# A fitted model's guesses for possibly hypothetical materials (not calculations)

Task: estimate the ML-r²SCAN result for B1 F2 Ga1 O3 Sr1 (space group #176).
Answer: electron mass (in the ab plane) 0.50 m_e

Task: estimate the ML-r²SCAN result for Dy1 Li3 P2 (space group #164).
Answer: electron mass (in the ab plane) 0.276 m_e

Task: estimate the ML-r²SCAN result for In5 La9 Te21 (space group #146).
Answer: electron mass (in the ab plane) 2.11 m_e

Q: What does ML-r²SCAN give for Cl1 O3 Sc1 Sr2 (space group #129)?
A: The electron mass (in the ab plane) is 0.53 m_e.

Task: estimate the ML-r²SCAN result for As3 O24 P6 Rh1 (space group #146).
Answer: electron mass (in the ab plane) 1.45 m_e

Q: What does ML-r²SCAN give for F4 Mg1 Sr1 (space group #123)?
A: The electron mass (in the ab plane) is 0.55 m_e.

Q: What does ML-r2SCAN+rVV10 give for Au1 Ge1 La3 Se7 (space group #173)?
A: The electron mass (in the ab plane) is 1.07 m_e.

Task: estimate the ML-r²SCAN result for Ac1 K1 O7 V2 (space group #123).
Answer: electron mass (in the ab plane) 1.77 m_e

Task: estimate the ML-r2SCAN+U result for Mn1 O6 Sr1 Te1 (space group #163).
Answer: electron mass (in the ab plane) 7.5 m_e

Q: What does ML-r²SCAN give for CsAg6TaO6 (space group R-3m)?
A: The electron mass (in the ab plane) is 0.65 m_e.

Task: estimate the ML-r2SCAN+rVV10 result for PbFCl-type barium hydride bromide.
Answer: electron mass (in the ab plane) 0.42 m_e

Q: What does ML-r2SCAN+rVV10 give for Br12 Cs6 Cu2 Fe1 Y1 (space group #146)?
A: The electron mass (in the ab plane) is 21.1 m_e.

Task: estimate the ML-r²SCAN result for Gd1 La1 O2 Sb2 Zn2 (space group #99).
Answer: electron mass (in the ab plane) 0.207 m_e

Task: estimate the ML-r²SCAN result for Na3 S8 Sc3 Sn1 (space group #166).
Answer: electron mass (in the ab plane) 0.36 m_e

Q: What does ML-r2SCAN+rVV10 give for Cl1 I1 Sr1 (space group #129)?
A: The electron mass (in the ab plane) is 0.50 m_e.

Q: What does ML-r2SCAN+rVV10 give for Nb15S3Br34Cl3 (space group P3m1)?
A: The electron mass (in the ab plane) is 10.5 m_e.

Q: What does ML-r2SCAN+rVV10 give for H1 Pa1 S2 (space group #160)?
A: The electron mass (in the ab plane) is 5.4 m_e.

Task: estimate the ML-r²SCAN result for Ra2GeO4 (space group I4/mmm).
Answer: electron mass (in the ab plane) 0.31 m_e

Q: What does ML-r²SCAN give for Ba1 Be1 Cl6 (space group #166)?
A: The electron mass (in the ab plane) is 4.2 m_e.

Q: What does ML-r²SCAN give for K2 O12 Te3 Ti1 (space group #166)?
A: The electron mass (in the ab plane) is 0.62 m_e.

Q: What does ML-r²SCAN give for Al2 Ca3 Hf1 O8 (space group #164)?
A: The electron mass (in the ab plane) is 0.49 m_e.

Task: estimate the ML-r²SCAN result for Ag2 Ge1 Mg1 S4 (space group #82).
Answer: electron mass (in the ab plane) 0.238 m_e

Task: estimate the ML-r2SCAN+rVV10 result for Ge2 O1 S1 (space group #160).
Answer: electron mass (in the ab plane) 0.49 m_e

Task: estimate the ML-r2SCAN+rVV10 result for Br6 La1 Na2 Rb1 (space group #146).
Answer: electron mass (in the ab plane) 47 m_e